These notes report only estimates from a machine-learned model of what the named methods would give, not calculations or measurements. Some random noise has been added.

If ML-predicted r2SCAN+rVV10 is used for Sr(001) bonded to Ti-ended TiB2(0001) (aluminium diboride structure) with 6.3 atoms of N per square nanometre in between (remark: this method has passed no lab check, and failed one on pairs that react), the resulting work of separation after relaxation is 1.78 J/m2.
The relaxed interfacial work of separation for an interface holding 0.94 ML of F between TiAl(101) and anti-CdI2-type Ta2C(01-12) (remark: not checked against measurements), according to ML-predicted r2SCAN, is 1.0 J/m².
Note on TiN(001) on Ta3N5(110) (pseudobrookite structure) with 8.9e14 S atoms per square centimetre between them (remark: not checked against measurements): relaxed work of separation (cost per unit area of detaching the film, with the impurity on the more favourable face) with ML-predicted r2SCAN is about 0.4 J/m².
Here the interfacial work of separation for the NiAl(110)/anti-rutile-type Ti2N(110) interface after the addition of 0.08 ML of Cl (remark: this method has passed no lab check, and failed one on pairs that react) is given by ML-predicted r2SCAN+rVV10 as 1.66 J/m2.
